ML estimates (not first-principles results).

rhombohedral ordered Zr<sub>0.125</sub>Ti<sub>0.875</sub>V<sub>2</sub>O<sub>7</sub> (R-3); an ML model of an optimally tuned hybrid with spin-orbit coupling; estimated E<sub>g</sub> 3.94 eV
tetragonal Ce1 O12 P4 Rb2 (I-4); ML-HSE06 hybrid DFT; estimated E<sub>g</sub> 3.08 eV
rhombohedral Cr2 Fe1 O18 Sb9 (R3m); ML-HSE06 hybrid DFT; estimated E<sub>g</sub> 2.79 eV
tetragonal Ag2 Au6 Cs3 Rb3 S9 Th1 (I-4); ML-HSE06 hybrid DFT; estimated E<sub>g</sub> 2.39 eV
monoclinic Ba1 Ca1 Mg1 O7 Si2 (P2<sub>1</sub>); ML-DD-r2SCANH with spin-orbit coupling; estimated E<sub>g</sub> 8.38 eV
VRhGe (F-43m); ML-HSE06 hybrid DFT; estimated E<sub>g</sub> 1.04 eV
tetragonal F10 Mn3 Rb4 (I4/mmm); ML-HSE06 hybrid DFT; estimated E<sub>g</sub> 5.29 eV
Ca5P3F (P63/mcm); ML-HSE06 hybrid DFT; estimated E<sub>g</sub> 1.26 eV
orthorhombic Nb2 O6 Sn1 (Pnma); ML-HSE06 hybrid DFT; estimated E<sub>g</sub> 2.60 eV
cubic Co1 Ir1 Na7 Si9 Ta1 (Pa-3); ML-HSE06 hybrid DFT; estimated E<sub>g</sub> 0.66 eV
orthorhombic Gd2 Hf1 O5 (Pnma); ML-HSE06 hybrid DFT; estimated E<sub>g</sub> 5.40 eV
Na2Pb3S4 (R-3m); ML-HSE06 hybrid DFT; estimated E<sub>g</sub> 1.60 eV
KTlCaBr6 (P-31c); ML-HSE06 hybrid DFT; estimated E<sub>g</sub> 2.91 eV
Ba4Mn2PtO10 (P21/c); ML-HSE06 hybrid DFT; estimated E<sub>g</sub> 3.36 eV
tetragonal Cu2 Te4 Ti1 Zn1 (I-4); ML-DD-RSH-CAM with spin-orbit coupling; estimated E<sub>g</sub> 1.13 eV
orthorhombic Cu1 Na2 Sb1 (Cmcm); ML-GW (G₀W₀@r2SCAN); estimated E<sub>g</sub> 1.13 eV
tetragonal ordered CuIn<sub>0.5</sub>Ga<sub>2.5</sub>As<sub>2</sub>S<sub>2</sub> (P-4m2); ML-GW (G₀W₀@r2SCAN); estimated E<sub>g</sub> 0.67 eV
hexagonal Ca1 Mg2 S2 Te1 (P6<sub>3</sub>mc); ML-HSE06 hybrid DFT; estimated E<sub>g</sub> 2.81 eV
tetragonal ordered Cd<sub>3</sub>AsI<sub>0.5</sub>Br<sub>2</sub>Cl<sub>0.5</sub> (P4/mmm); ML-HSE06 hybrid DFT; estimated E<sub>g</sub> 1.66 eV
monoclinic F19 Mg4 Nb8 O31 Rh3 Sb7 (P2<sub>1</sub>); ML-HSE06 hybrid DFT; estimated E<sub>g</sub> 1.42 eV
monoclinic Li3 Mg2 Se6 U1 (C2/m); ML-HSE06 hybrid DFT; estimated E<sub>g</sub> 2.27 eV
orthorhombic C<sub>4</sub>H<sub>10</sub>N<sub>2</sub>O<sub>2</sub> (Pnma); ML-HSE06 hybrid DFT; estimated E<sub>g</sub> 6.28 eV
Ag2HgSe2 (C2/m); ML-HSE06 hybrid DFT; estimated E<sub>g</sub> 1.28 eV
Na7TaO6 (C2/c); ML-DD-r2SCANH with spin-orbit coupling; estimated E<sub>g</sub> 5.97 eV